Estimates, from a fitted model

Columns: ML-estimated linear thermal expansion coefficient [10⁻⁶/K]; ML-estimated shear modulus [GPa]
Ne0.94Bi0.06 is 41.0 2.34
Sr3N2 is 15.6 27.1
ZrN0.7948C0.1403 is 7.8 161
Al2.01SiO2.9F3.1H0.43 is 9.2 77
La2AlN3 is 9.0 65
InAgGeS4 (I-4) is 7.9 16.4
CeNiAu is 13.7 26.7
MoPd is 8.2 105
La3.84Y0.16Ni3O9.78 is 13.3 63
lanthanum orthoantimonate (LaSbO4) is 8.1 49.3
Ag0.9Sn0.1 is 21.3 24.2
Ta0.15Pt0.85 is 8.4 96
Ba2WS5 is 14.9 20.5
Ti0.95Cr0.05ZrF6.5 is 1.6 31.2
AsCoHO4 is 12.3 35.7
InO2 is 8.0 65
Y7O12 is 8.2 66
SrAl0.48Ga0.52Ge is 15.3 36.3
Mn2.7Hg0.3Al0.95N0.94 is 13.4 78
Cr3SiSb3Te3O20 is 8.1 52
Sc0.95Mg0.05 is 10.8 30.3
DyGaSi is 12.8 57
TiGeO4 is 6.9 97
Ag12Bi4S13 is 15.8 9.1
CuMg2F12 is 20.8 16.2
Hf0.04Ta0.96C0.94 is 6.9 218
GdHfSi is 8.7 54
Tc0.6Re0.4 is 7.2 147
Nb2Se5 is 12.1 25.0
ZnSe(H2O)2 is 17.6 11.4
Si(SO3)2 is 19.3 22.4
Be2PtO4 (R-3) is 6.2 96